# Machine-learning estimates for real and hypothetical materials

C12H16Mg4Ti in C2/c, no. 15; ML-r2SCAN+rVV10; volume: 9.5 Å³ per atom